Values estimated by a neural network for known or invented materials (not calculations).

Compound & Theory & Remark & Predicted band gap energy by the Tauc method [eV] \\
\hline
amorphous Si60B24Y16 oxide & ML-r2SCAN with HSE06's shift & a learned potential made the glass; this method failed a lab check & 6.78 \\
Ba44.9Ti3.4O51.7 glass & ML-r2SCAN with HSE06's shift & a learned potential made the glass; this method failed a lab check & 3.58 \\
amorphous La43Al42Zr15 oxide & ML-r2SCAN with HSE06's shift & a learned potential made the glass; this method failed a lab check & 5.55 \\
silicon-tellurium-selenium glass (7 at.% Si, 33 at.% Te and 60 at.% Se) & ML-r2SCAN with HSE06's shift & a learned potential made the glass; this method failed a lab check & 0.95 \\
Al46.4O21.4N32.1 glass & ML-r2SCAN with HSE06's shift & a learned potential made the glass; this method failed a lab check & 4.01 \\
germanium-tellurium-sulfur glass (61 at.% Ge, 13 at.% Te and 26 at.% S) & ML-r2SCAN with HSE06's shift & a learned potential made the glass; this method failed a lab check & 0.45 \\
calcium-tellurium-selenium glass (33 at.% Ca, 61 at.% Te and 6 at.% Se) & ML-r2SCAN with HSE06's shift & a learned potential made the glass; this method failed a lab check & 1.46 \\
B21.4Si15.5O63.1 glass & ML-r2SCAN with HSE06's shift & a learned potential made the glass; this method failed a lab check & 8.20 \\
amorphous Sb5Zn6S51Te38 & ML-r2SCAN with HSE06's shift & a learned potential made the glass; this method failed a lab check & 0.79 \\
hafnium-antimony-selenium glass (26 at.% Hf, 11 at.% Sb and 63 at.% Se) & ML-r2SCAN with HSE06's shift & a learned potential made the glass; this method failed a lab check & 1.91 \\
B14.9Si13.6Al12.8O38.8N20 glass & ML-r2SCAN with HSE06's shift & a learned potential made the glass; this method failed a lab check & 5.38 \\
Mg24.7Al12.6La7.6O55.1 glass & ML-r2SCAN with HSE06's shift & a learned potential made the glass; this method failed a lab check & 5.31 \\